A fitted model's guesses for possibly hypothetical materials (not first-principles results):

Ra3Y(BO3)3 (R-3, #148) was studied in ML-r²SCAN, where its E_f equals -3.12 eV/atom.
Within ML-r²SCAN, amorphous Hf57Si43 oxynitride with 36% N (remark: a learned potential made the glass) is found to have a static dielectric constant ε0 of 14.4.
Within ML-r2SCAN+rVV10, C6Cl3N5 (P21/c, #14) is found to have an effective mass (holes) of 8.4 m₀.
In3Ti2N5 (I4/mmm, #139) was studied in ML-r²SCAN, where its E_f equals -0.59 eV/atom.
InBi2Se4 (Cmcm, #63) was studied in ML-r2SCAN+rVV10, where its E_f equals -0.41 eV/atom.
Within ML-r²SCAN, ZnW on an amorphous Al2O3 substrate (remark: a learned potential made the glass) is found to have a work per unit area to separate the interface without relaxation of 1.00 J m⁻².
C9H7CrNO3 (P-1, #2) was studied in ML-r2SCAN+rVV10, where its CBM effective mass equals 9.9 m₀.
Within ML-r²SCAN, BeMnSb2O6 (C2/m, #12) is found to have a high-frequency dielectric constant of 4.73.